Rough figures, taken from calculations and perturbed at random

We ran approximate HSE06 on the Ti-on-Zr substitution as a nearest neighbour of interstitial F in monoclinic ZrO2 (P21/c) (remark: Ti_Zr–F_i(+1) can rearrange into a lower defect; Ti_Zr–F_i(+1) is lower with its parts further apart; the host may rearrange around Ti_Zr–F_i(+1); a lower state of Ti_Zr–F_i(+1) may be missing; the host may rearrange around Ti_Zr–F_i(0); Ti_Zr–F_i can rearrange into a lower defect) and found that its transition level below conduction band (+1/0) is 4.38 eV.
We ran approximate HSE06 on Ta replacing a Hf atom in HfO2 (Pca21) (remark: some electrons of Ta_Hf(-3) may be the host's own; some electrons of Ta_Hf(-4) may be the host's own) and found that its depth of the -3/-4 level below the CBM is 0.38 eV.
When a vacant W site and the P-on-Se substitution on neighbouring sites in bulk 2H-WSe2 is calculated with approximate HSE06 (remark: P_Se–v_W can rearrange into a lower defect), the transition level below conduction band (-1/-2) is 0.66 eV.
We ran approximate HSE06 on Mg on the Si sublattice and Mg substituting for Si on neighbouring sites in α-quartz SiO2 (P3221) (remark: Mg_Si–Mg_Si can rearrange into a lower defect) and found that its ε(0/-1) measured down from the conduction band edge is 4.46 eV.
When an empty Al lattice site with La on the Al sublattice as its nearest neighbour in α-Al2O3 (R-3c) is calculated with approximate HSE06 (remark: La_Al–v_Al(+2) can rearrange into a lower defect; the host may rearrange around La_Al–v_Al(+2); La_Al–v_Al(0) can rearrange into a lower defect; the host may rearrange around La_Al–v_Al(0); La_Al–v_Al can rearrange into a lower defect), the +2/0 level below the conduction band minimum is 7.88 eV.
We ran approximate HSE06 on Ta in place of one Hf atom beside Al at a Hf site in Hf0.5Zr0.5O2 in hafnia's polar orthorhombic form, with Hf and Zr in alternate (001) planes and found that its transition level below conduction band (0/-1) is 0.57 eV.
When a V_Ge vacancy in germanium is calculated with approximate HSE06, the distance of the -2/-3 level below the conduction band is 0.06 eV.
When germanium replacing an yttrium atom beside calcium at an yttrium site in cubic Y2O3 (Ia-3) is calculated with approximate HSE06, the energy of the 0/-2 transition below the conduction band bottom is 1.68 eV.
We ran approximate HSE06 on a calcium atom occupying a gallium site next to the gallium vacancy in α-GaN (remark: the host may rearrange around Ca_Ga–v_Ga(-1); Ca_Ga–v_Ga can rearrange into a lower defect) and found that its transition level below conduction band (-1/-3) is 0.49 eV.
We ran approximate HSE06 on one Zn atom in place of a host Al atom immediately neighbouring substitutional Ge on the Al site in 2H-AlN and found that its CBM-referenced depth of ε(+1/0) is 4.67 eV.
When a vacancy of N next to a vacancy of Si in Si2N2O (Cmc21) is calculated with approximate HSE06 (remark: v_N–v_Si(-1) can rearrange into a lower defect; v_N–v_Si can rearrange into a lower defect), the 0/-1 level below the conduction band minimum is 4.35 eV.